Estimates, from a fitted model

For each compound: ML-estimated mean atomic volume [Å^3]; ML-estimated Debye temperature θ_D [K]
SrBiClS2 is 26 210
WK2O2F4 is 15.8 240
RbH5I2O6F4 is 13.3 220
Gd2DyBrO4 [P4/mmm] is 17.1 300
KBiH4O4 is 12.0 260
Nd2Rb2As2TeO10 is 16.6 310
CdBi4O7 is 16.3 230
Ge20H17NO8Co2 is 14.9 280
In2Na3Br9 is 32 130
Co8Sn7La21Si12 is 25 240
KRb1.5Cs0.5 is 89 59
Be2Ru2Tm is 14.3 310
Si2Hg6Se7 is 27 140
Na2O6TiW is 11.5 480
RhZnNd2O6 is 12.1 380
Zn3P2H4O10 [C2/c] is 10.2 410